Crystal & Symmetry & Theory & Shear modulus G [GPa] \\
\hline
KF2 & Pnnm & ML-r2SCAN+rVV10 & 12 \\
CaTeO4 & P2/c & ML-r2SCAN & 50 \\